Calculated results with some random noise added

At the approximate HSE06 level, a H interstitial paired with a substitutional Mg impurity at the Al site in rhombohedral lanthanum aluminum oxide (R-3c) shows a charge-state transition level (0/2-) referenced to the VBM of 4.17 eV.
At the approximate HSE06 level, C on N's site next to Mg on B's site in h-BN (P63/mmc) shows a charge-state transition level (+/0) referenced to the VBM of 0.92 eV.
At the approximate r2SCAN level, Te migration by the vacancy mechanism in AlAs (F-43m) (zinc-blende, on As's site, paired with a vacancy of As, charge 0) shows a migration barrier for 3D percolation of 2.72 eV.
According to approximate HSE06, a substitutional W impurity at the Hf site paired with a substitutional Al impurity at the Zr site in monoclinic hafnium zirconate (Pc) (compositionally ordered alloy) has an E_bind for Al_Zr^- + W_Hf^- -> (Al_Zr–W_Hf)^2- (> 0 is attractive) of 0.43 eV.
According to approximate r2SCAN, interstitial Ar (Ar_i) diffusion in cubic zinc(II) sulfide (F-43m) (zinc-blende, neutral) (remark: The lowest form's or the saddle's largest moves, in the smaller cell and then in HSE06, add up to over 0.8 Å, so HSE06's value is less sure) has a migration barrier for 3D percolation of 0.2 eV.
At the approximate HSE06 level, Li on Zn's site next to a vacancy of Zn in wurtzite ZnO (P63mc) shows a charge-state transition level (2-/3-) referenced to the VBM of 1.79 eV.
According to approximate HSE06, Zn on Si's site next to interstitial Fe in diamond cubic Si (Fd-3m) has a charge-state transition level (0/-) referenced to the VBM of 1.22 eV.
According to approximate HSE06, a substitutional P impurity at the Si site paired with a substitutional P impurity at the Si site in zircon-type ZrSiO4 has a charge-state transition level (2+/0) referenced to the VBM of 5.07 eV.